indium niobate [C2/m], (111) facet, from the bulk band edges
functional: ML-HSE06 hybrid DFT
ionization energy: 8.00 eV